{"compound": "tetragonal GeO2(110) on GeAsSe(001)", "method": "ML-r2SCAN+rVV10 with HSE06 band edges", "valence band step from GeAsSe to GeO2 [eV]": -2.90}
{"compound": "TlCl(100) on MoSe2(0001)", "method": "ML-r2SCAN+rVV10 with HSE06 band edges", "valence band step from MoSe2 to TlCl [eV]": 0.08}
{"compound": "BaCu2Se2(100) on CaHBr(001)", "method": "ML-r2SCAN+rVV10 with HSE06 band edges", "valence band step from CaHBr to BaCu2Se2 [eV]": 3.12}
{"compound": "NdS2(010) on InP(100), coincidence cell 2", "method": "ML-r2SCAN+rVV10 with HSE06 band edges", "remark": "4f levels left out", "valence band step from InP to NdS2 [eV]": -0.36}
{"compound": "Fm-3m CaS(100) on P-421m AgYTe2(001)", "method": "ML-r2SCAN+rVV10 with HSE06 band edges", "valence band step from AgYTe2 to CaS [eV]": -1.44}
{"compound": "P-421m BaS3(001) on Fm-3m Li2O(111)", "method": "ML-r2SCAN+rVV10 with HSE06 band edges", "valence band step from Li2O to BaS3 [eV]": -1.01}
{"compound": "AlP(110) on CuInSe2(110)", "method": "ML-r2SCAN+rVV10 with HSE06 band edges", "valence band step from CuInSe2 to AlP [eV]": -0.65}
{"compound": "I41/amd ThSiO4(100) on P-3m1 Nd2O3(0001)", "method": "ML-r2SCAN+rVV10 with HSE06 band edges", "remark": "4f levels left out", "valence band step from Nd2O3 to ThSiO4 [eV]": -0.92}
{"compound": "Ba2TiO4(001) on Ca2Sn(100)", "method": "ML-r2SCAN+rVV10 with HSE06 band edges", "valence band step from Ca2Sn to Ba2TiO4 [eV]": -4.71}
{"compound": "TiNiSn(110) on Ag2SO4(011)", "method": "ML-r2SCAN+rVV10 with HSE06 band edges", "valence band step from Ag2SO4 to TiNiSn [eV]": 2.19}
{"compound": "CaZn2As2(0001) on SnO2(100)", "method": "ML-r2SCAN+rVV10 with HSE06 band edges", "valence band step from SnO2 to CaZn2As2 [eV]": 3.53}
{"compound": "MgO(100) on Ga2S3(010)", "method": "ML-r2SCAN+rVV10 with HSE06 band edges", "valence band step from Ga2S3 to MgO [eV]": -1.38}
{"compound": "Fm-3m CaSe(100) on Cmcm Gd3NbO7(111)", "method": "ML-r2SCAN+rVV10 with HSE06 band edges", "remark": "4f levels left out", "valence band step from Gd3NbO7 to CaSe [eV]": 1.95}
{"compound": "KZnF3(100) on SrNb2O6(011), coincidence cell 2", "method": "ML-r2SCAN+rVV10 with HSE06 band edges", "valence band step from SrNb2O6 to KZnF3 [eV]": -1.38}
{"compound": "CrSBr(001) on ScAl3C3(0001)", "method": "ML-r2SCAN+rVV10 with HSE06 band edges", "valence band step from ScAl3C3 to CrSBr [eV]": -1.46}
{"compound": "Pnma PbBr2(101) on Cmcm La3TaO7(001)", "method": "ML-r2SCAN+rVV10 with HSE06 band edges", "valence band step from La3TaO7 to PbBr2 [eV]": 0.19}